Estimates for ideal, clean interfaces

vanadium(100) [Im-3m] on top of dimolybdenum nitride (101) [I4<sub>1</sub>/amd] / estimated r2SCAN+rVV10 / work of separation: 5.1 J/m²
Ti<sub>3</sub>Se<sub>4</sub>(11-20) [P6<sub>3</sub>/m] on top of chromium dioxide (101) [P4<sub>2</sub>/mnm] / estimated r2SCAN+rVV10 / work of separation: 1.23 J/m²
I4/mcm Mo5Si3(100) on Im-3m V(110) / estimated r2SCAN+rVV10 / work of separation: 5.09 J/m²
discandium carbide (0001) [P-3m1] on top of cadmium germanium arsenide (101) [I-42d] / estimated r2SCAN+rVV10 (remark: this method failed a lab check: work of separation) / work of separation: 2.12 J/m²
tantalum diarsenide (20-1) [C2/m] on top of molybdenum(110) [Im-3m] / estimated r2SCAN+rVV10 / work of separation: 3.64 J/m²
iridium oxide (100) (rutile structure) covered by zinc(0001) / estimated r2SCAN+rVV10 (remark: this method has passed no lab check, and failed one on pairs that react) / work of separation: 2.51 J/m²
molybdenum phosphide (0001) [P-6m2] on top of YPt<sub>2</sub>(111) [Fd-3m] / estimated r2SCAN+rVV10 / work of separation: 4.32 J/m²
Fm-3m Ca(100) on Pm-3m BaNbO3(100) / estimated r2SCAN+rVV10 / work of separation: 2.34 J/m²
Pm-3m PrMg(100) on P-3m1 Co2AlSi2(01-11) / estimated r2SCAN+rVV10 / work of separation: 2.86 J/m²
scandium arsenide (100) [Fm-3m] on top of magnesium(0001) [P6<sub>3</sub>/mmc] / estimated r2SCAN+rVV10 / work of separation: 1.1 J/m²
hafnium nitride (100) [Fm-3m] on top of magnesium diboride (10-11) [P6/mmm] / estimated r2SCAN+rVV10 / work of separation: 2.07 J/m²
ceria(110) (fluorite structure) covered by tantalum(110) / estimated r2SCAN+rVV10 (remark: this method failed a lab check: a work of adhesion's change between two substrates) / work of separation: 3.02 J/m²
P63/mmc Ti2AlC(0001) on Pa-3 PdSb2(100) / estimated r2SCAN+rVV10 / work of separation: 3.14 J/m²
TiRu(100) [Pm-3m] on top of palladium(110) [Fm-3m] / estimated r2SCAN+rVV10 / work of separation: 5.56 J/m²
platinum monogermanide (001) [Pnma] on top of carbon(111) [Fd-3m] / estimated r2SCAN+rVV10 (remark: this method failed a lab check: work of separation) / work of separation: 3.36 J/m²
Ba(110) on BeAl2O4(101) (olivine structure) / estimated r2SCAN+rVV10 (remark: this method failed a lab check: a work of adhesion's change between two substrates) / work of separation: 1.23 J/m²
AgCu<sub>2</sub>PS<sub>4</sub>(010) [Pmn2<sub>1</sub>] on top of lanthanum fluoride selenide (0001) [P6<sub>3</sub>/mmc] / estimated r2SCAN+rVV10 / work of separation: 0.48 J/m²
nickel subsulfide (21-31) [R32] on top of lead iodide (0001) [P6<sub>3</sub>mc] / estimated r2SCAN+rVV10 (remark: this method failed a lab check: work of separation) / work of separation: 0.25 J/m²
titanium disilicide (010) [Cmcm] on top of aluminum titanate (011) [Cmcm] / estimated r2SCAN+rVV10 (remark: this method failed a lab check: work of separation) / work of separation: 1.42 J/m²
C2/m NbTe2(20-1) on Pnma Co2Si(001) / estimated r2SCAN+rVV10 / work of separation: 1.29 J/m²
Rh(111) on ZnTiO3(0001) (ilmenite structure) / estimated r2SCAN+rVV10 (remark: this method failed a lab check: a work of adhesion's change between two substrates) / work of separation: 1.39 J/m²
zirconium(10-10) [P6<sub>3</sub>/mmc] on top of Ta<sub>4</sub>AlC<sub>3</sub>(0001) [P6<sub>3</sub>/mmc] / estimated r2SCAN+rVV10 / work of separation: 4.29 J/m²
Y<sub>4</sub>C<sub>5</sub>(110) [Pbam] on top of titanium disilicide (001) [Cmcm] / estimated r2SCAN+rVV10 / work of separation: 2.35 J/m²
holmium(10-10) [P6<sub>3</sub>/mmc] on top of Zr<sub>2</sub>Se(100) [Pnnm] / estimated r2SCAN+rVV10 / work of separation: 2.16 J/m²
HfMo<sub>2</sub>(100) [Fd-3m] on top of Ba<sub>3</sub>SnO(110) [Pm-3m] / estimated r2SCAN+rVV10 / work of separation: 1.76 J/m²
CsCuO(110) [Cmcm] on top of cadmium oxide (100) [Fm-3m] / estimated r2SCAN+rVV10 / work of separation: 0.37 J/m²
Bi<sub>2</sub>Al<sub>4</sub>O<sub>9</sub>(010) [Pbam] on top of zirconium triselenide (001) [P2<sub>1</sub>/m] / estimated r2SCAN+rVV10 / work of separation: 0.19 J/m²
rubidium germanium iodide (100) [Pm-3m] on top of actinium oxychloride (001) [P4/nmm] / estimated r2SCAN+rVV10 / work of separation: 0.28 J/m²
TbHg(110) [Pm-3m] on top of germanium selenide (001) [Pnma] / estimated r2SCAN+rVV10 (remark: this method failed a lab check: work of separation) / work of separation: 1.76 J/m²
calcium bromide (010) [Pnnm] on top of NaScO<sub>2</sub>(10-14) [R-3m] / estimated r2SCAN+rVV10 / work of separation: 0.4 J/m²
tantalum disilicide (0001) (C40 structure) covered by hafnium(0001) / estimated r2SCAN+rVV10 (remark: this method has passed no lab check, and failed one on pairs that react) / work of separation: 4.51 J/m²
dirhodium phosphide (100) [Fm-3m] on top of strontium bromide (001) [P4/n] / estimated r2SCAN+rVV10 (remark: this method failed a lab check: work of separation) / work of separation: 0.94 J/m²